AlCuP2Se3S3 (P21); ML-HSE06+D3; estimated VBM–CBM gap 2.66 eV
cesium sodium plutonium bromide CsNaPuBr6 (P-31c); ML-HSE06; estimated VBM–CBM gap 2.28 eV
Cs2CeWS6 (P-31m); ML-GW (G₀W₀@r2SCAN); estimated VBM–CBM gap 1.56 eV
ThMoS5 (C2/c); ML-HSE06; estimated VBM–CBM gap 1.23 eV
Nd3Dy3ScTa3O18 (P-1); ML-HSE06 (remark: 4f levels left out); estimated VBM–CBM gap 5.53 eV
Zn3O2F (Cmcm); ML-HSE06; estimated VBM–CBM gap 0.25 eV
TlSrTaS4 (P21/m); ML-HSE06; estimated VBM–CBM gap 3.24 eV
HoMg2Cu9 intermetallic (P63/mmc); ML-HSE06 (remark: 4f levels left out); estimated VBM–CBM gap 0.00 eV
Y2AgTe2AuSe2 (Pm); ML-HSE06; estimated VBM–CBM gap 1.02 eV
potassium europium yttrium oxide K3EuY2O6 (C2/m); ML-HSE06; estimated VBM–CBM gap 3.75 eV
magnesium mercury chloride MgHg2Cl6 (Pbcn); ML-HSE06; estimated VBM–CBM gap 3.78 eV
BiAlRhO6 (P-31c); ML-HSE06; estimated VBM–CBM gap 0.10 eV
rubidium thallium silver chloride RbTlAgCl6 (C2); ML-HSE06; estimated VBM–CBM gap 1.71 eV
Cs5AsO4Cl2 (Amm2); ML-HSE06; estimated VBM–CBM gap 5.08 eV
PbBiO2At (P1); ML-HSE06; estimated VBM–CBM gap 2.20 eV
Na2MgAsSe4 (I-4); ML-HSE06; estimated VBM–CBM gap 0.75 eV
RuZn32Si7P24 (P1); ML-HSE06; estimated VBM–CBM gap 0.80 eV
KNa2P3O9 (P-1); ML-HSE06; estimated VBM–CBM gap 7.12 eV
C9H11FN2O4 (P21); ML-HSE06; estimated VBM–CBM gap 4.75 eV
manganese tungsten oxide MnWO5 (C2/c); ML-HSE06; estimated VBM–CBM gap 1.89 eV
Sr2SnPb3O4F4 (I4/mmm); ML-HSE06; estimated VBM–CBM gap 1.73 eV
magnesium manganese oxide Mg6Mn4O13 (Pm); ML-HSE06; estimated VBM–CBM gap 2.45 eV
Cs3RbMn4Tl4Cl16 (P-1); ML-HSE06; estimated VBM–CBM gap 4.45 eV
TmSeF (P4/nmm); ML-HSE06 (remark: 4f levels left out); estimated VBM–CBM gap 1.90 eV